Machine-learning estimates, not calculations

Within ML-r2SCAN+rVV10, a film of rhombohedral RbLaSe2 (10-14) on cubic ZnS (110) is found to have a work of interfacial separation of 0.39 J/m^2.
Within ML-r2SCAN+rVV10, a film of hexagonal Ru (0001) on tetragonal PtS (101) (remark: this method failed a lab check: work of separation) is found to have a work of interfacial separation of 2.82 J/m^2.
a film of marcasite-type NiSb2 (010) on monoclinic Ga2Se3 (010) was studied in ML-r2SCAN+rVV10 (remark: this method failed a lab check: work of separation), where its work of interfacial separation equals 0.94 J/m^2.
Within ML-r2SCAN+rVV10, a film of cubic Co2MnSi (111) on trigonal CaMg2As2 (0001) (remark: this method failed a lab check: work of separation) is found to have a work of interfacial separation of 1.89 J/m^2.